Formula; Theory; Remark; Unrelaxed work of adhesion [J/m²]
AuFe/amorphous silica interface; ML-r2SCAN meta-GGA; a learned potential made the glass; 0.13
Re3W on amorphous SiO2; ML-r2SCAN meta-GGA; a learned potential made the glass; 1.59